To the reader: each result here is what a machine-learned model estimates the named functional would give, not a calculation or measurement. Some random noise has been added.

We consider the Re(0001)/wolframite-type MgWO4(-111) interface after the addition of 6.0 atoms of Mg per square nanometre (remark: this method failed a lab check: a work of adhesion's change between two substrates), for which the ML-estimated r2SCAN+rVV10 relaxed work of adhesion is 1.39 J/m².
The entry for the Rh(111)/Si-ended La2SiO5(010) (X1 oxyorthosilicate structure) junction incorporating 1/3 ML of O (remark: not checked against measurements) records the ML-estimated r2SCAN work of separation (relaxed separated slabs minus the joined interface, per unit area, with the impurity on its preferred side) as about 0.6 J/m2.
This section concerns interstitial Ni at an interface site in the Sc5Si3/SiGe(001) stack (remark: an idealized interface), whose best-site segregation energy (interface minus semiconductor interior) in ML-estimated r2SCAN is -1.8 eV.
Question: For the Y5Sn3/Si(001) interface with Sb on a host lattice site (remark: an idealized interface), what is the solute segregation energy (energy with the dopant at its preferred interface site less that with it in the semiconductor) in ML-estimated r2SCAN? Answer: -1.0 eV.
With ML-estimated HSE06, the complex binding energy (sum of the two neutral formation energies minus that of the neutral pair) for an interstitial Nb atom in the first coordination shell of an extra Ti atom between lattice sites in zinc-blende GaAs is about 1.15 eV.
In this work, the pair dissociation energy (energy needed to split the neutral pair into isolated neutral defects) for the nearest-neighbour pair of substitutional Se on the P site and a vacant P site in GaP at the ML-estimated HSE06 level is 1.4 eV.
This section concerns the first-neighbour pair formed by one Cu atom in place of a host Ge atom and Ga occupying one Ge site in SiGe, ordered as zinc blende (the real alloy is random), whose pair binding energy (energy of the isolated neutral defects minus that of the neutral pair) in ML-estimated HSE06 is 0.6 eV.
ML-estimated HSE06 predicts the binding energy for the 1NN complex of a substitutional Au atom with substitutional Na in silicon (remark: all defects neutral) to be 1.5 eV.
If ML-estimated HSE06 is used for Cd on the Ge sublattice and substitutional Bi on the Ge site on neighbouring sites in SiGe, ordered as zinc blende (the real alloy is random), the resulting pair dissociation energy (energy needed to split the neutral pair into isolated neutral defects) is 1.2 eV.
Here the relaxed adhesion energy (work per area to split the interface, minimized over which surface keeps the impurity) for the Pt(001)/Si2N2O(110) (sinoite structure) junction incorporating an amount of H equivalent to 0.54 ML (remark: this method failed its lab check) is given by ML-estimated r2SCAN+rVV10 as about 1.6 J/m².
We consider Mg on the Si sublattice at the Si(001) face beneath a layer of NbPtSi (relaxed from COD 1522281) (remark: an idealized interface), for which the ML-estimated r2SCAN interfacial segregation energy (energy at the preferred interface site, taking the semiconductor interior as zero) is -3.03 eV.
